Surrogate-model predictions

P3̄m1 HfTe₂(0001)/Pm3̄m ScPt(111)
functional: surrogate r²SCAN+rVV10
work of separation per unit area: 1.17 J/m^2

R32 Ni₃S₂(011̄2)/Pcca BiGaO₃(001)
functional: surrogate r²SCAN+rVV10
remark: this method failed a lab check: work of separation
work of separation per unit area: 1.28 J/m^2